Estimates, from a fitted model

For each compound: ML-estimated band gap [eV]; ML-estimated shear modulus μ [gigapascals]; ML-estimated heat conductivity [W/(m K)]; ML-estimated energy of formation [eV atom⁻¹]
BaZn₂As₁.₈P₀.₂ | 0.39 33.3 1.64 -0.77
YbP₂BiO₈ | 3.5 48.7 2.72 -2.7
scandium sesquiselenide | 1.5 33.8 2.88 -1.9
N₀.₉Al₀.₁H₃ | 6.8 8.4 3.20 -0.28
As(BO₂)₃ | 5.5 25.8 5.7 -2.3
K2AgNbSe4 | 2.2 7.7 0.79 -1.0
Gd2Os2O7 | 0.54 83 3.94 -2.4
ZnAgAs | 0.43 29.1 1.57 -0.13